Surrogate-model predictions

surrogate r²SCAN+rVV10 run on hexagonal NbN (101̄2) grown on V₃B₄ (001) finished: work of separation = 5.4 J/m²
surrogate r²SCAN+rVV10 run on I-42d CuGaS2(101) on R-3m Ba3As2O8(01-12) finished: work of separation = 0.8 J/m²
surrogate r²SCAN+rVV10 run on NbSe₂ (0001) grown on LaRh₂ (111) finished: work of separation = 2 J/m²
surrogate r²SCAN+rVV10 run on K(110) on C-ended Ti3AlC(001) (antiperovskite structure) (remark: this method has passed no lab check, and failed one on pairs that react) finished: work of separation = 0.7 J/m²